{"compound": "AgNbO3/KTaO3 heterojunction on a (001) KNbO3 substrate", "method": "an ML model of a dielectric-dependent hybrid+SOC", "remark": "this method failed a lab check", "electron barrier from the first layer into the second [eV]": 0.65}
{"compound": "β-Al0.75In0.5Ga0.75O3/β-Al1.25Ga0.75O3 heterojunction on a (−201) β-Ga2O3 substrate", "method": "an ML model of a dielectric-dependent hybrid+SOC", "remark": "this method failed a lab check", "electron barrier from the first layer into the second [eV]": 0.83}
{"compound": "Ba0.5Pb0.5Hf0.5Ti0.5O3/BaHf0.5Sn0.5O3 heterojunction on a (001) KTa0.5Sb0.5O3 substrate", "method": "an ML model of a dielectric-dependent hybrid+SOC", "remark": "this method failed a lab check", "electron barrier from the first layer into the second [eV]": 2.17}
{"compound": "K0.5Na0.5TaO3/PbHf0.25Ge0.75O3 heterojunction on a (001) SrTiO3 substrate", "method": "an ML model of a dielectric-dependent hybrid+SOC", "remark": "this method failed a lab check", "electron barrier from the first layer into the second [eV]": 0.05}
{"compound": "Ba0.5Sr0.5HfO3/K0.5Ag0.5Ta0.25Nb0.75O3 heterojunction on a (001) Y0.5Bi0.5Sc0.25Lu0.75O3 substrate", "method": "an ML model of a dielectric-dependent hybrid+SOC", "remark": "this method failed a lab check", "electron barrier from the first layer into the second [eV]": -2.54}
{"compound": "β-Al0.5In0.5GaO3/β-Ga2O3 heterojunction on a (−201) β-Al1.25In0.25Ga0.5O3 substrate", "method": "an ML model of a dielectric-dependent hybrid+SOC", "remark": "this method failed a lab check", "electron barrier from the first layer into the second [eV]": -0.05}
{"compound": "CaSnO3/AgNb0.75Sb0.25O3 heterojunction on a (001) SrHf0.25Ge0.75O3 substrate", "method": "an ML model of a dielectric-dependent hybrid+SOC", "remark": "this method failed a lab check", "electron barrier from the first layer into the second [eV]": -1.36}
{"compound": "BaSnO3/CaZr0.5Sn0.5O3 on PrScO3(001)", "method": "an ML model of a dielectric-dependent hybrid+SOC", "remark": "this method failed a lab check", "electron barrier from the first layer into the second [eV]": 3.10}
{"compound": "Sr0.5Ca0.5TiO3/CaZr0.25Ti0.75O3 heterojunction on a (001) AgSbSe3 substrate", "method": "an ML model of a dielectric-dependent hybrid+SOC", "remark": "this method failed a lab check", "electron barrier from the first layer into the second [eV]": 0.10}
{"compound": "BiAl0.5Sc0.5O3/SrTi0.75Ge0.25O3 heterojunction on a (001) LaScO3 substrate", "method": "an ML model of a dielectric-dependent hybrid+SOC", "remark": "this method failed a lab check", "electron barrier from the first layer into the second [eV]": -0.19}
{"compound": "SrZr0.25Sn0.75O3/PbZr0.25Ti0.75O3 heterojunction on a (001) Ba0.5Sr0.5Hf0.75Ti0.25O3 substrate", "method": "an ML model of a dielectric-dependent hybrid+SOC", "remark": "this method failed a lab check", "electron barrier from the first layer into the second [eV]": -1.32}
{"compound": "LaGaO3/LaAlO3 heterojunction on a (001) SrTiO3 substrate", "method": "an ML model of a dielectric-dependent hybrid+SOC", "remark": "this method failed a lab check", "electron barrier from the first layer into the second [eV]": -0.20}
{"compound": "β-Al1.25Ga0.75O3/β-Al1.5In0.5O3 heterojunction on a (−201) β-Ga2O3 substrate", "method": "an ML model of a dielectric-dependent hybrid+SOC", "remark": "this method failed a lab check", "electron barrier from the first layer into the second [eV]": -0.03}
{"compound": "β-In0.25Ga1.75O3/β-Al0.75In0.5Ga0.75O3 on β-Al0.5In0.5GaO3(001)", "method": "an ML model of a dielectric-dependent hybrid+SOC", "remark": "this method failed a lab check", "electron barrier from the first layer into the second [eV]": 0.26}
{"compound": "PbZr0.25Sn0.75O3/Sr0.5Pb0.5ZrO3 heterojunction on a (001) Ba0.5Sr0.5HfO3 substrate", "method": "an ML model of a dielectric-dependent hybrid+SOC", "remark": "this method failed a lab check", "electron barrier from the first layer into the second [eV]": 1.21}
{"compound": "Ba0.5Pb0.5Ti0.5Ge0.5O3/AgTaO3 heterojunction on a (001) K0.5Na0.5NbO3 substrate", "method": "an ML model of a dielectric-dependent hybrid+SOC", "remark": "this method failed a lab check", "electron barrier from the first layer into the second [eV]": -0.52}